| Crystal | Symmetry | System | Theory | Impurity solution energy relative to its pure element [eV] |
|---|---|---|---|---|
| body-centered cubic molybdenum | - | Ga in dilute solid solution | ML-DFT (r2SCAN) | -0.2 |
| hexagonal titanium | P63/mmc, No. 194 | Ca in dilute solid solution | ML-DFT (r2SCAN) | 2.2 |